crystal; symmetry; system; method; remark; result
In(101) coating on MoN-ended MoN(11−20); -; -; ML-r2SCAN+rVV10; this method failed a lab check; work of separation 2.08 J/m²
Li5MoSbSe8; C2; -; ML-r2SCAN+rVV10; -; estimated band gap 1.05 eV
TiO2-Li2O glass (25 mol% Li2O, balance TiO2); -; -; ML-r2SCAN+rVV10; a learned potential made the glass; Young's modulus 105 GPa
Zn5Te4S; R3m; -; ML-r2SCAN+rVV10; -; mean lattice thermal conductivity with one isotope of each element at 300 K by the Boltzmann equation in r2SCAN 8.8 W/(m K)
NiSe4; I4/mmm; (112) facet; ML-r2SCAN; -; surface energy 0.16 J/m2
copper; -; isolated Co impurity; ML-r2SCAN; -; heat of solution from its element 0.53 eV
Si0.84Y0.16OxNy glass (N/(N+O) = 0.5); -; -; ML-r2SCAN with HSE06's shift; "a learned potential made the glass; this method failed a lab check"; estimated Tauc gap 4.78 eV
BiMg2Se3F; P-6m2; -; ML-r2SCAN+rVV10 and HSE06; -; static dielectric constant 32.2
TaTeS; P21/m; -; ML-r2SCAN+rVV10; -; plasma frequency 3.14 eV
crystalline W3MoN4 on top of HfSiO4, with 4.5 interfacial O atoms per nm²; -; -; ML-r2SCAN; "a learned potential made the glass; this method failed a lab check"; effective work function 5.19 eV
CaAl3; P4/mcc; -; ML-r2SCAN+rVV10; -; estimated band gap 0.00 eV
diholmium tritelluride; P21/m; -; ML-r2SCAN; -; mean electron effective mass 0.49 m_e
CaZn; Cmcm; -; ML-PBEsol; -; bulk modulus 34.8 GPa
InAlO3; P63/mmc; (10-10) facet, from the bulk band edges; ML-HSE06; -; ionization energy 6.88 eV
Pd5Be4Ge; P4/mmm; (001) facet; an ML model of the study of adsorption in HSE06 (starting from r2SCAN's structures); -; adsorption energy of O by HSE06 0.64 eV
YAlO3(100) grown on AlGaAs2(112) [zincblende (110)]; -; -; ML-r2SCAN+rVV10; this method failed a lab check; work of separation 1.46 J/m²